Predictions of a model fitted to DFT for known or invented materials:

[ML-r2SCAN with HSE06's shift] amorphous Te0.68As0.16Ga0.16 (remark: a learned potential made the glass; this method failed a lab check): predicted Tauc gap = 0.69 eV
[ML-r2SCAN with HSE06's shift] amorphous silicon boron oxynitride (Si0.93B0.07O1.241N0.483) (remark: a learned potential made the glass; this method failed a lab check): predicted Tauc gap = 5.51 eV
[ML-r2SCAN with HSE06's shift] amorphous silicon boron oxynitride (Si0.76B0.24O1.123N0.505) (remark: a learned potential made the glass; this method failed a lab check): predicted Tauc gap = 5.46 eV
[ML-r2SCAN with HSE06's shift] amorphous Te5Ge90Sn5 (remark: a learned potential made the glass; this method failed a lab check): predicted Tauc gap = 0.32 eV
[ML-r2SCAN with HSE06's shift] amorphous Al74Mo26 oxide (remark: a learned potential made the glass; this method failed a lab check): predicted Tauc gap = 3.99 eV
[ML-r2SCAN with HSE06's shift] amorphous Ge0.46Sb0.21Se0.2Te0.13 (remark: a learned potential made the glass; this method failed a lab check): predicted Tauc gap = 0.38 eV
[ML-r2SCAN with HSE06's shift] amorphous Se0.44Te0.37Ge0.1As0.09 (remark: a learned potential made the glass; this method failed a lab check): predicted Tauc gap = 0.99 eV
[ML-r2SCAN with HSE06's shift] amorphous silicon strontium aluminum boron oxynitride (Si0.45Sr0.22Al0.2B0.13O0.876N0.493) (remark: a learned potential made the glass; this method failed a lab check): predicted Tauc gap = 5.05 eV
[ML-r2SCAN with HSE06's shift] amorphous Se0.66In0.17Ge0.17 (remark: a learned potential made the glass; this method failed a lab check): predicted Tauc gap = 1.56 eV
[ML-r2SCAN with HSE06's shift] amorphous S0.38Nb0.36Ag0.26 (remark: a learned potential made the glass; this method failed a lab check): predicted Tauc gap = 2.00 eV
[ML-r2SCAN with HSE06's shift] amorphous Ge0.48S0.24Si0.18Te0.1 (remark: a learned potential made the glass; this method failed a lab check): predicted Tauc gap = 0.73 eV
[ML-r2SCAN with HSE06's shift] amorphous Se0.62As0.19Ge0.19 (remark: a learned potential made the glass; this method failed a lab check): predicted Tauc gap = 1.66 eV
[ML-r2SCAN with HSE06's shift] amorphous Te0.54Sb0.27Ge0.11Sn0.08 (remark: a learned potential made the glass; this method failed a lab check): predicted Tauc gap = 0.51 eV
[ML-r2SCAN with HSE06's shift] amorphous S0.48Se0.31Ge0.21 (remark: a learned potential made the glass; this method failed a lab check): predicted Tauc gap = 2.09 eV
[ML-r2SCAN with HSE06's shift] amorphous Ta0.53Al0.31Zr0.16O2.11 (remark: a learned potential made the glass; this method failed a lab check): predicted Tauc gap = 4.85 eV
[ML-r2SCAN with HSE06's shift] amorphous Co38Al26Nb19Si17 oxide (remark: a learned potential made the glass; this method failed a lab check): predicted Tauc gap = 4.28 eV
[ML-r2SCAN with HSE06's shift] amorphous aluminum tungsten magnesium silicon oxynitride (Al0.47W0.2Mg0.17Si0.16O1.396N0.266) (remark: a learned potential made the glass; this method failed a lab check): predicted Tauc gap = 4.17 eV
[ML-r2SCAN with HSE06's shift] amorphous As24Ge3Te73 (remark: a learned potential made the glass; this method failed a lab check): predicted Tauc gap = 0.63 eV
[ML-r2SCAN with HSE06's shift] amorphous Se0.75Ag0.21Si0.04 (remark: a learned potential made the glass; this method failed a lab check): predicted Tauc gap = 0.81 eV
[ML-r2SCAN with HSE06's shift] amorphous Si50W40Ni10 oxide (remark: a learned potential made the glass; this method failed a lab check): predicted Tauc gap = 4.39 eV
[ML-r2SCAN with HSE06's shift] amorphous Si0.85Al0.15O1.93 (remark: a learned potential made the glass; this method failed a lab check): predicted Tauc gap = 7.19 eV
[ML-r2SCAN with HSE06's shift] amorphous Ge11S80Te9 (remark: a learned potential made the glass; this method failed a lab check): predicted Tauc gap = 1.82 eV
[ML-r2SCAN with HSE06's shift] amorphous Hf0.6Zr0.28Zn0.12O1.88 (remark: a learned potential made the glass; this method failed a lab check): predicted Tauc gap = 5.22 eV
[ML-r2SCAN with HSE06's shift] amorphous Sr55Ti45 oxide (remark: a learned potential made the glass; this method failed a lab check): predicted Tauc gap = 4.75 eV